formula	space group	functional	shear modulus [GPa]
Pd₂PtZn₄	Cmmm, no. 65	ML-DFT (r2SCAN)	49
LiTi₇AlO₅	P1, no. 1	ML-DFT (r2SCAN)	102